Estimates, from a fitted model

Columns: ML-estimated formation energy [eV/atom]; ML-estimated average atomic volume [Å³]
Ti3Se7: -1.15 22
Ge3Al4: -0.08 20
Co2SO4: -1.36 11.8
Te3SiAg3: -0.15 27
Ni13Pb9: -0.02 16.4
HoCl0.1Br0.9O: -3.30 19.5
NaEuF4: -3.81 13.5
KRb2CeBr6: -2.12 39
SrRuFe2CdO7: -1.80 12.0
AsNO: -0.47 14.9
Sc0.4Tm0.6As: -1.54 22
Ta2Au4O11: -1.23 12.7
CuP3: -0.16 17.5
Mn1.9Co0.1O3: -1.99 10.4
Cs2ReBr6: -1.27 34
NaH2IO: -1.20 18.9